* tetragonal InV$_{2}$ (I4/mmm, No. 139): ML-r²SCAN Drude plasma frequency 2.76 eV
* tetragonal Al$_{3}$Fe$_{2}$ (I4/mmm, No. 139): ML-r²SCAN Drude plasma frequency 2.99 eV
* trigonal CaN$_{3}$Zr$_{2}$ (P$\bar{3}$m1, No. 164): ML-r²SCAN plasma energy ħω_p (r2SCAN) 4.28 eV
* orthorhombic NiRh$_{5}$Ti$_{6}$ (Immm, No. 71): ML-r²SCAN Drude plasma frequency 3.83 eV
* hexagonal PdSrZn (P6$_{3}$/mmc, No. 194): ML-r²SCAN Drude plasma frequency 5.16 eV
* trigonal FTe$_{8}$Zr$_{4}$ (P3m1, No. 156): ML-r²SCAN, from the Fermi surface average Drude plasma frequency 1.89 eV
* Ti5Ga2Al (I4/mmm): ML-r²SCAN Drude plasma frequency 3.09 eV
* orthorhombic CrZnZr (Imma, No. 74): ML-r²SCAN Drude plasma frequency 2.43 eV
* monoclinic Fe$_{3}$LiSe$_{2}$Te$_{6}$ThY$_{3}$ (Pm, No. 6): ML-r²SCAN Drude plasma frequency 0.83 eV
* orthorhombic Au$_{3}$In$_{2}$Sn (Cmcm, No. 63): ML-r²SCAN Drude plasma frequency 6.46 eV
* orthorhombic Ga$_{9}$Ir$_{3}$Sm$_{2}$ (Cmcm, No. 63): ML-r²SCAN Drude plasma frequency 3.09 eV
* monoclinic Ag$_{2}$Se (C2/m, No. 12): ML-r²SCAN+rVV10 Drude plasma frequency 1.48 eV
* triclinic AlNiZr$_{2}$ (P$\bar{1}$, No. 2): ML-r²SCAN Drude plasma frequency 2.48 eV
* tetragonal Ba$_{2}$FeO$_{6}$Re (I4/mmm, No. 139): ML-r²SCAN+U Drude plasma frequency 1.58 eV
* orthorhombic Ag$_{5}$La$_{3}$Zn$_{6}$ (Immm, No. 71): ML-r²SCAN, from the Fermi surface average Drude plasma frequency 3.58 eV
* orthorhombic Cr$_{2}$FeMn (Pmmm, No. 47): ML-r²SCAN Drude plasma frequency 3.18 eV